Machine-learning estimates, not calculations

| Formula | Method | Remark | Work per unit area to separate the interface into two free surfaces [J m⁻²] |
|---|---|---|---|
| Li(110) (Im-3m)/RbH(100) (Fm-3m) junction | ML-predicted r²SCAN+rVV10 | this method failed a lab check: work of separation | 0.38 |
| TiIr<sub>3</sub>(111) (Pm-3m)/TaSi<sub>2</sub>(10-11) (P6<sub>4</sub>22) junction | ML-predicted r²SCAN+rVV10 | - | 4.49 |
| TiSi<sub>2</sub>(010) (Cmcm)/ZnO(10-10) (P6<sub>3</sub>mc) junction | ML-predicted r²SCAN+rVV10 | this method failed a lab check: work of separation | 2.21 |
| Fm-3m LiCl(100) on P2/c InNbO4(110) | ML-predicted r²SCAN+rVV10 | - | 0.45 |